amorphous SiO2/HfO2 with an oxide layer of 75% Ac and 25% Ge | ML-r2SCAN meta-GGA (remark: a learned potential made the glass; this method failed a lab check; the HfO2 is largely crystalline) | threshold voltage shift ΔV_th: -0.531 V
a-SiO₂/(Tb,Ti)O_x/a-HfO₂ (Tb:Ti = 75:25 in the interlayer) | ML-r2SCAN meta-GGA (remark: a learned potential made the glass; this method failed a lab check; the HfO2 is largely crystalline) | threshold voltage shift ΔV_th: -0.299 V
amorphous SiO2/HfO2 with an oxide layer of Pa, at 3.6×10¹⁴ cations/cm² | ML-r2SCAN meta-GGA (remark: a learned potential made the glass; this method failed a lab check; the HfO2 is largely crystalline) | threshold voltage shift ΔV_th: -0.213 V
a-SiO₂/(In,Mo)O_x/a-HfO₂ (In:Mo = 75:25 in the interlayer) | ML-r2SCAN meta-GGA (remark: a learned potential made the glass; this method failed a lab check; the HfO2 is largely crystalline) | threshold voltage shift ΔV_th: -0.157 V
amorphous SiO2/HfO2 with an oxide layer of Ta | ML-r2SCAN meta-GGA (remark: a learned potential made the glass; this method failed a lab check; the HfO2 is largely crystalline) | threshold voltage shift ΔV_th: -0.220 V
amorphous SiO₂/HfO₂ with a dipole layer of Sr oxide | ML-r2SCAN meta-GGA (remark: a learned potential made the glass; this method failed a lab check; the HfO2 is largely crystalline) | threshold voltage shift ΔV_th: -1.148 V
amorphous SiO2/HfO2 with an oxide layer of 75% Ac and 25% Be | ML-r2SCAN meta-GGA (remark: a learned potential made the glass; this method failed a lab check; the HfO2 is largely crystalline) | threshold voltage shift ΔV_th: -0.493 V
a-SiO₂/(In,U)O_x/a-HfO₂ (In:U = 75:25 in the interlayer) | ML-r2SCAN meta-GGA (remark: a learned potential made the glass; this method failed a lab check; the HfO2 is largely crystalline) | threshold voltage shift ΔV_th: -0.113 V
a-SiO₂/(La,Eu)O_x/a-HfO₂ (La:Eu = 75:25 in the interlayer) | ML-r2SCAN meta-GGA (remark: a learned potential made the glass; this method failed a lab check; the HfO2 is largely crystalline) | threshold voltage shift ΔV_th: -0.597 V
a-SiO₂/(Ca,Ta)O_x/a-HfO₂ (Ca:Ta = 75:25 in the interlayer) | ML-r2SCAN meta-GGA (remark: a learned potential made the glass; this method failed a lab check; the HfO2 is largely crystalline) | threshold voltage shift ΔV_th: -0.703 V
amorphous SiO₂/HfO₂ gate stack with 10.9×10¹⁴ cations/cm² in its 50% Ac–50% Sr oxide dipole layer | ML-r2SCAN meta-GGA (remark: a learned potential made the glass; this method failed a lab check; the HfO2 is largely crystalline) | threshold voltage shift ΔV_th: -0.920 V
amorphous SiO2/HfO2 with an oxide layer of 50% Sr and 50% Zr, at 10.9×10¹⁴ cations/cm² | ML-r2SCAN meta-GGA (remark: a learned potential made the glass; this method failed a lab check; the HfO2 is largely crystalline) | threshold voltage shift ΔV_th: -0.695 V
a-SiO₂/(Ga,Ba)O_x/a-HfO₂ (Ga:Ba = 75:25 in the interlayer) | ML-r2SCAN meta-GGA (remark: a learned potential made the glass; this method failed a lab check; the HfO2 is largely crystalline) | threshold voltage shift ΔV_th: -0.409 V
amorphous SiO2/HfO2 with an oxide layer of 50% Dy and 50% Lu | ML-r2SCAN meta-GGA (remark: a learned potential made the glass; this method failed a lab check; the HfO2 is largely crystalline) | threshold voltage shift ΔV_th: -0.309 V
a-SiO₂/(Na,Yb)O_x/a-HfO₂ (Na:Yb = 75:25 in the interlayer) | ML-r2SCAN meta-GGA (remark: a learned potential made the glass; this method failed a lab check; the HfO2 is largely crystalline) | threshold voltage shift ΔV_th: -1.336 V
a-SiO₂/(Al,Zr)O_x/a-HfO₂ (Al:Zr = 50:50 in the interlayer) | ML-r2SCAN meta-GGA (remark: a learned potential made the glass; this method failed a lab check; the HfO2 is largely crystalline) | threshold voltage shift ΔV_th: 0.038 V
a-SiO₂/YO_x/a-HfO₂ (10.9×10¹⁴ Y atoms/cm² in the interlayer) | ML-r2SCAN meta-GGA (remark: a learned potential made the glass; this method failed a lab check; the HfO2 is largely crystalline) | threshold voltage shift ΔV_th: -0.389 V
amorphous SiO2/HfO2 with an oxide layer of 75% Eu and 25% Cs | ML-r2SCAN meta-GGA (remark: a learned potential made the glass; this method failed a lab check; the HfO2 is largely crystalline) | threshold voltage shift ΔV_th: -0.820 V
a-SiO₂/(Al,Ho)O_x/a-HfO₂ (Al:Ho = 50:50 in the interlayer) | ML-r2SCAN meta-GGA (remark: a learned potential made the glass; this method failed a lab check; the HfO2 is largely crystalline) | threshold voltage shift ΔV_th: -0.152 V
amorphous SiO2/HfO2 with an oxide layer of 50% Tm and 50% V, at 3.6×10¹⁴ cations/cm² | ML-r2SCAN meta-GGA (remark: a learned potential made the glass; this method failed a lab check; the HfO2 is largely crystalline) | threshold voltage shift ΔV_th: -0.137 V
amorphous SiO2/HfO2 with an oxide layer of 50% La and 50% Zr | ML-r2SCAN meta-GGA (remark: a learned potential made the glass; this method failed a lab check; the HfO2 is largely crystalline) | threshold voltage shift ΔV_th: -0.400 V
amorphous SiO2/HfO2 with an oxide layer of Ag | ML-r2SCAN meta-GGA (remark: a learned potential made the glass; this method failed a lab check; the HfO2 is largely crystalline) | threshold voltage shift ΔV_th: -0.945 V
a-SiO₂/(K,Zr)O_x/a-HfO₂ (K:Zr = 50:50 in the interlayer) | ML-r2SCAN meta-GGA (remark: a learned potential made the glass; this method failed a lab check; the HfO2 is largely crystalline) | threshold voltage shift ΔV_th: -1.110 V
a-SiO₂/(Ca,Sm)O_x/a-HfO₂ (Ca:Sm = 50:50 in the interlayer) | ML-r2SCAN meta-GGA (remark: a learned potential made the glass; this method failed a lab check; the HfO2 is largely crystalline) | threshold voltage shift ΔV_th: -0.722 V
amorphous SiO₂/HfO₂ with a dipole layer of Y oxide | ML-r2SCAN meta-GGA (remark: a learned potential made the glass; this method failed a lab check; the HfO2 is largely crystalline) | threshold voltage shift ΔV_th: -0.389 V
a-SiO₂/(Nb,B)O_x/a-HfO₂ (Nb:B = 75:25 in the interlayer) | ML-r2SCAN meta-GGA (remark: a learned potential made the glass; this method failed a lab check; the HfO2 is largely crystalline) | threshold voltage shift ΔV_th: -0.222 V
a-SiO₂/(Cs,Al)O_x/a-HfO₂ (Cs:Al = 75:25 in the interlayer) | ML-r2SCAN meta-GGA (remark: a learned potential made the glass; this method failed a lab check; the HfO2 is largely crystalline) | threshold voltage shift ΔV_th: -1.750 V
amorphous SiO2/HfO2 with an oxide layer of 75% Tl and 25% Pb | ML-r2SCAN meta-GGA (remark: a learned potential made the glass; this method failed a lab check; the HfO2 is largely crystalline) | threshold voltage shift ΔV_th: -1.105 V
amorphous SiO2/HfO2 with an oxide layer of 75% Po and 25% Be | ML-r2SCAN meta-GGA (remark: a learned potential made the glass; this method failed a lab check; the HfO2 is largely crystalline) | threshold voltage shift ΔV_th: -0.777 V
amorphous SiO2/HfO2 with an oxide layer of 75% Sr and 25% P | ML-r2SCAN meta-GGA (remark: a learned potential made the glass; this method failed a lab check; the HfO2 is largely crystalline) | threshold voltage shift ΔV_th: -0.944 V
a-SiO₂/(Ce,La)O_x/a-HfO₂ (Ce:La = 50:50 in the interlayer) | ML-r2SCAN meta-GGA (remark: a learned potential made the glass; this method failed a lab check; the HfO2 is largely crystalline) | threshold voltage shift ΔV_th: -0.541 V
a-SiO₂/(Ac,Zr)O_x/a-HfO₂ (Ac:Zr = 50:50 in the interlayer) | ML-r2SCAN meta-GGA (remark: a learned potential made the glass; this method failed a lab check; the HfO2 is largely crystalline) | threshold voltage shift ΔV_th: -0.408 V